Estimates, from a fitted model

For each compound: ML-estimated out-of-plane lattice constant [Å]; ML-estimated melting temperature T_m [K]
R-3m K2CdW2O6, 15.74, 1454
hexagonal K₃Ga₂Cl₉ (P6₃/mmc, no. 194), 11.64, 562
R-3c Zn25Pt21, 6.22, 1443
tetragonal TiGePd₂ (I4/mmm, no. 139), 5.57, 1630
tetragonal YBi₂HO₄ (P4/mmm, no. 123), 8.92, 1281
tetragonal Ga₃AgTe₂P₂ (P4̄m2, no. 115), 11.46, 1154